Learned estimates of DFT results for known or invented materials

trigonal HgCu4Zn4Sr3F24 (P-3) by ML-r2SCAN+U shifted to the HSE06 gap => refractive index at 589 nm (across c) 1.53
rhombohedral Rb6InSb3Au6 (R-3m) by ML-r2SCAN shifted to the HSE06 gap => refractive index at 589 nm (across c) 3.94
Ce2HTe2Cl (P-6m2) by ML-r2SCAN shifted to the HSE06 gap => refractive index at 589 nm (across c) 2.74
Ag5(PF4)F4 (I-4) by ML-r2SCAN shifted to the HSE06 gap => refractive index at 589 nm (across c) 1.99
trigonal W3S4Se2 (P3m1) by ML-r2SCAN+rVV10 shifted to the HSE06 gap => refractive index at 589 nm (across c) 4.39
tetragonal Li2HAt (P4/nmm) by ML-r2SCAN shifted to the HSE06 gap + SOC => refractive index at 589 nm (across c) 2.16
rhombohedral GaLaH6 (R-3m) by ML-r2SCAN shifted to the HSE06 gap => refractive index at 589 nm (across c) 2.41
rhombohedral TlSc3O6 (R-3) by ML-r2SCAN shifted to the HSE06 gap => refractive index at 589 nm (across c) 2.13
tetragonal NbCu2LaSr2O8 (I4/mcm) by ML-r2SCAN shifted to the HSE06 gap => refractive index at 589 nm (across c) 2.50
Na2BaMo2O8 (R-3m) by ML-r2SCAN shifted to the HSE06 gap => refractive index at 589 nm (across c) 1.90
tetragonal magnesium thiogallate (I422) by ML-r2SCAN shifted to the HSE06 gap => refractive index at 589 nm (across c) 2.34
tetragonal Hg3SrSe4 (I-42m) by ML-r2SCAN+rVV10 shifted to the HSE06 gap => refractive index at 589 nm (across c) 3.13
hexagonal ReRaH9 (P6_3/mmc) by ML-r2SCAN shifted to the HSE06 gap => refractive index at 589 nm (across c) 1.94
tetragonal AgK3Br4 (I4/mmm) by ML-r2SCAN shifted to the HSE06 gap => refractive index at 589 nm (across c) 1.76
tetragonal AlCdHgCuTe4 (I-4) by ML-r2SCAN+rVV10 shifted to the HSE06 gap => refractive index at 589 nm (across c) 3.46
trigonal manganese metavanadate (P-31m) by ML-r2SCAN+U shifted to the HSE06 gap => refractive index at 589 nm (across c) 4.11